GaAs0.875P0.125/GaAs0.3125P0.6875 on GaAs(001) / ML-HSE06 + spin-orbit coupling (remark: this method failed a lab check) / VBO (GaAs0.875P0.125 − GaAs0.3125P0.6875): 0.14 eV
Y0.5Bi0.5Al0.25In0.75O3/KNbO3 on La0.5Y0.5ScO3(001) / an ML model of a dielectric-dependent hybrid + spin-orbit coupling (remark: this method failed a lab check) / CBO (KNbO3 − Y0.5Bi0.5Al0.25In0.75O3): -1.87 eV